Approximate values from a learned model for known or invented materials:

ML-DFT (r2SCAN) run on GaHf2AsSeS (P-4m2) finished: bulk modulus B0 = 111 GPa
ML-DFT (r2SCAN) run on Ta2Sb4P9Pd9 (P4/mmm) finished: bulk modulus B0 = 131 GPa